{"compound": "3C-Ag (100)/orthorhombic PdSe2 (001) Schottky contact", "method": "ML-r2SCAN+rVV10 with HSE06 band edges", "remark": "this method failed a lab check", "electron barrier [eV]": 0.23}
{"compound": "a-SiO2-HfO2-La2O3 (38.3 mol% HfO2 and 9.3 mol% La2O3, balance SiO2)", "method": "ML-r2SCAN with HSE06's shift", "remark": "a learned potential made the glass; this method failed a lab check", "predicted Tauc gap [eV]": 6.13}
{"compound": "a-Ti0.66Mg0.26Al0.08O0.57N0.75", "method": "ML-r2SCAN+rVV10", "remark": "a learned potential made the glass", "Young's modulus [GPa]": 153}
{"compound": "SrZnF4", "space_group": "Pnma", "method": "ML-r²SCAN", "mean electron effective mass [m_e]": 0.56}
{"compound": "P4/mbm KAlF4(001) on P63/mmc Na3P(0001), fit 3", "method": "ML-r2SCAN+rVV10 with HSE06 band edges", "valence offset (film less substrate) [eV]": -6.52}
{"compound": "CaNiPt", "space_group": "Imma", "method": "ML-r²SCAN", "plasma frequency [eV]": 3.81}
{"compound": "β-AlIn0.5Ga0.5O3/β-Al1.25In0.5Ga0.25O3 heterojunction, (001) orientation, at the in-plane lattice constant of β-Al0.5Ga1.5O3", "method": "an ML model of a dielectric-dependent hybrid + SOC", "remark": "this method failed a lab check", "electron barrier from the first layer into the second [eV]": 0.33}
{"compound": "Mo5O12", "space_group": "R-3c", "method": "ML-r2SCAN+U", "formation energy [eV/atom]": -1.94}